Yes — the room-temperature ML-estimated melting point T_m of osmium disilicide (OsSi2) is 1480 K. Yes — the room-temperature ML-estimated melting point T_m of NiN is 1246 K. Yes — the room-temperature ML-estimated melting point T_m of Al2LiGe2O8 is 1608 K. Yes — the room-temperature ML-estimated melting point T_m of YbNi is 1206 K.